Wherever a method is named below, the value is a machine-learned estimate of what it would give, not a calculation or measurement. Some random noise has been added.

The surrogate r2SCAN prediction for the segregation energy per dopant atom of an interface between Sr5Ge3 and Si (110) containing boron on the Si sublattice (remark: an idealized interface) is -0.6 eV.
In the case of one chlorine atom in an interstitial position at the plane of contact between Mo (bcc) and Si (111) (remark: an idealized interface), the interfacial dopant segregation energy from surrogate r2SCAN is -1.7 eV.
For a substitutional nitrogen atom at the interface between Ni (fcc) and Si (100) (remark: an idealized interface), the surrogate r2SCAN interfacial segregation energy is -2.80 eV.
For the Na/SiGe (110) interface with a single bismuth atom replacing Si (remark: an idealized interface), the segregation energy (best interface site versus semiconductor bulk, negative values favour pile-up) at the surrogate r2SCAN level of theory is -1.7 eV.
For an interface between TaV2 (relaxed from COD 1527465) and Si (110) containing one aluminum atom in an interstitial position (remark: an idealized interface), the interface segregation energy (lowest-energy interface site minus semiconductor bulk site) expected from surrogate r2SCAN is about -3.05 eV.
Our surrogate r2SCAN estimate of the segregation energy (negative when the best interface site is more stable than a site inside the semiconductor) for the molybdenum interstitial in the interfacial region of Ru (hcp)/SiGe (110) (remark: an idealized interface) is about -2.7 eV.
The predicted best-site segregation energy (interface minus semiconductor interior) for an interstitial tantalum atom at the interface of Si (100) with an overlayer of amorphous In0.8Nb0.2O1.7 (remark: an idealized interface; a learned potential made the glass), using surrogate r2SCAN, is -2.8 eV.
Going by surrogate r2SCAN, the segregation energy (final minus initial energy as the dopant leaves the semiconductor interior for the best interface site) for vanadium at an interstitial site at the Si (100) face beneath a layer of NiGe (remark: an idealized interface) should be about -1.9 eV.
Note that the surrogate r2SCAN interfacial dopant segregation energy for nitrogen substituting for Si at the junction of YAu and Si (110) (remark: an idealized interface) is about -3.6 eV.
Note that the surrogate r2SCAN interfacial segregation energy (energy at the preferred interface site, taking the semiconductor interior as zero) for the H_i defect sitting between the TaMoN film and the Ge (100) surface (remark: an idealized interface) is -1.8 eV.
Here the interfacial dopant segregation energy for an extra tantalum atom between lattice sites at an interface site in the Mo/Ge (110) stack (remark: an idealized interface) is given by surrogate r2SCAN as -3.4 eV.
In the case of a single tin atom replacing Si where Ir meets Si (111) (remark: an idealized interface), the segregation energy (energy change on moving the dopant from inside the semiconductor to its most stable interface site) from surrogate r2SCAN is -0.4 eV.
The surrogate r2SCAN number for the best-site segregation energy (interface minus semiconductor interior) of an extra cobalt atom between lattice sites placed at the HfGe (FeB type)-on-Si (111) interface (remark: an idealized interface) is about -2.9 eV.
The surrogate r2SCAN functional places the solute segregation energy (energy with the dopant at its preferred interface site less that with it in the semiconductor) for an interstitial hafnium atom placed at the Au-on-Ge (100) interface (remark: an idealized interface) at -4.1 eV.
System: zinc occupying one Si site at the interface that Si (111) forms with VGe2 (CrSi2 type) (remark: an idealized interface); functional: surrogate r2SCAN; interface segregation energy (lowest-energy interface site minus semiconductor bulk site): -2.0 eV.
